All values below are estimates from a machine-learned model of what the named method would give, not calculations or measurements. Some random noise has been added.

Turning to one Au atom in place of a host Si atom immediately neighbouring a single Sb atom replacing Si in SiGe (remark: all defects neutral), the ML-predicted HSE06 binding energy amounts to about 1.00 eV.
Note on Li substituting for Si in the first coordination shell of a single Sc atom replacing Si in SiGe, ordered as zinc blende (the real alloy is random): binding energy (cost of moving the two defects far apart, all species neutral) with ML-predicted HSE06 is 1.89 eV.
For Mg at a site normally held by Si as a nearest neighbour of one Sc atom in place of a host Ge atom in SiGe, ordered as zinc blende (the real alloy is random) (remark: all defects neutral), the pairwise binding energy expected from ML-predicted HSE06 is about 2.1 eV.
The ML-predicted HSE06 functional places the stepwise interstitial binding energy for interstitial N attached to the S3V cluster in Ge (remark: all defects neutral) at 1.29 eV.
We consider the Mo interstitial sitting between the TaGe2 film and the Si(001) surface (remark: an idealized interface), for which the ML-predicted r2SCAN interfacial dopant segregation energy is -1.3 eV.
The ML-predicted HSE06 number for the association energy (energy released on pairing, with all species neutral) of the W interstitial next to Mo at an interstitial site in hafnon, HfSiO4 is 1.9 eV.
If ML-predicted HSE06 is used for the complex formed when an extra H atom between lattice sites joins a vacant site bordered by two P in substitutional positions in Si (remark: all defects neutral), the resulting stepwise interstitial binding energy is about 2.6 eV.
In ML-predicted HSE06, the binding energy associated with Ag occupying one Zn site in the first coordination shell of the Ba_Zn substitutional defect in ZnS (F-43m) (remark: all defects neutral) is 0.4 eV.
The ML-predicted r2SCAN value of the interface segregation energy for an interface between amorphous Sc0.9Hf0.1O1.55 and Si(001) containing one Co atom in an interstitial position (remark: an idealized interface; a learned potential made the glass) is -0.2 eV.
